Surrogate-model predictions

Compound	Theory	Remark	Work of separation per unit area [J m-2]
Ta(100)/AgTaF6(001) interface	ML-estimated r2SCAN+rVV10	this method failed a lab check: work of separation	1.74
TiSb2(112)/rhombohedral MoS2(0001) interface	ML-estimated r2SCAN+rVV10	this method failed a lab check: work of separation	0.48
Mg(0001)/LaBi(100) interface	ML-estimated r2SCAN+rVV10	-	0.93
MoP2(010)/Na3OCl(110) interface	ML-estimated r2SCAN+rVV10	this method failed a lab check: work of separation	0.52
Im-3m V(110) on Fd-3m C(110)	ML-estimated r2SCAN+rVV10	this method failed a lab check: work of separation	7.25
Tc(10-11)/BiNbO4(010) interface	ML-estimated r2SCAN+rVV10	this method failed a lab check: work of separation	1.7
P4/mmm TiAl(110) on F-43m InP(110)	ML-estimated r2SCAN+rVV10	this method failed a lab check: work of separation	1.92
HgCdO2(11-1)/RuGe(100) interface	ML-estimated r2SCAN+rVV10	-	1.52